Estimates, from a fitted model

For each compound: ML-estimated band gap [electron volts]; ML-estimated incompressibility [GPa]; ML-estimated volume per atom [Å³ per atom]
Li₃PSe₀.₀₁O₃.₉₉ is 7.76, 67, 9.81
CsNdHg0.4Cd0.6Se3 is 2.37, 26.6, 31.8
Rb₂TeI₂Br₄ is 1.67, 14.7, 37.9
Tl₂Hg₃Te₃.₇₆Se₀.₂₄ is 0.83, 24.3, 31.2
tetragonal Na₃Mo₀.₉₇Hf₀.₀₃ClO₄ (P4/nmm, no. 129) is 4.61, 34.6, 16.73
Al0.938In0.062As0.04Sb0.96 is 1.56, 56, 28.9
Mg0.79Hg0.21Se is 2.19, 49.8, 26.4
HfAg₂As₂Se₆ is 1.21, 37.6, 23.7
Li₂SrSiS₄ is 4.34, 47.1, 20.3
Rb₂P₃S₆ is 2.77, 12.2, 27.3
trigonal TaBiRuO₆ (P3̄1c, no. 163) is 1.05, 139, 12.78
InAs₀.₃₁P₀.₆₉ is 1.08, 65, 26.1
Zn8Al9.9In0.1B12O41 is 6.32, 190, 8.79
AgAlBa₄Se₆ is 2.65, 42.6, 29.8
CsInSe₂O₆ is 4.59, 31.9, 17.23
BeBi₃Te₃I₅ is 0.83, 19.5, 36.9
Y2MgCr6Ag2O20 is 1.79, 79, 14.18
Sc0.99Eu0.01PO4 is 7.06, 168, 10.64
Cs2Li5Nd2GaTe8 is 1.74, 22.4, 31.7
VMg2BiO6 is 2.94, 79, 12.87
InAs₀.₉₉C₀.₀₁ is 0.38, 59, 27.7
GeAs₁.₈P₀.₂H₁₈C₆F₄ is 5.09, 8.8, 10.42
AlSb0.01P0.99 is 2.37, 90, 20.6
orthorhombic ZnLu₂O₄ (Pnma, no. 62) is 4.60, 144, 13.37
Al₀.₉₉Hg₀.₀₁Sb₀.₉₉Te₀.₀₁ is 1.63, 56, 29.0
Ag₃SBr₀.₉₇Cl₀.₀₃ is 1.06, 44.7, 22.0
Zn₂Mn₄O₉F₂ is 1.65, 120, 10.43
CsSb₅Te₈ is 0.41, 29.9, 34.2
AgBi(SbSe₃)₂ is 0.73, 40.0, 26.3
CsLiCl2 is 8.18, 19.3, 28.1
BeFe2S4 is 0.67, 67, 17.21
orthorhombic Ba₂CaC₃O₆ (Fmmm, no. 69) is 4.25, 59, 15.27